ML-r²SCAN gives amorphous SiO$_{2}$/HfO$_{2}$ with a dipole layer of Zr oxide (10.9×10¹⁴ cations/cm²) (remark: a learned potential made the glass; this method failed a lab check; the HfO2 is largely crystalline) a threshold shift of -0.091 V.

ML-r²SCAN gives SiO$_{2}$/HfO$_{2}$ (amorphous, oxide dipole layer with In/Be = 75/25) (remark: a learned potential made the glass; this method failed a lab check; the HfO2 is largely crystalline) a threshold shift of -0.110 V.